Estimated by a model fitted to DFT

Pt3Si(110) [C2/m]/TiSb2(112) [I4/mcm] stack; estimated r²SCAN+rVV10; work of separation W_sep: 2.6 J m⁻²
HfO2(110) [Fm-3m]/MgWO4(010) [P2/c] stack; estimated r²SCAN+rVV10; work of separation W_sep: 1.2 J m⁻²
YSi2(001) [I4_1/amd]/Zr5Ge3(10-10) [P6_3/mcm] stack; estimated r²SCAN+rVV10; work of separation W_sep: 3.3 J m⁻²
Sc2C(01-11) [P-3m1]/YF3(010) [Pnma] stack; estimated r²SCAN+rVV10 (remark: this method failed a lab check: work of separation); work of separation W_sep: 0.8 J m⁻²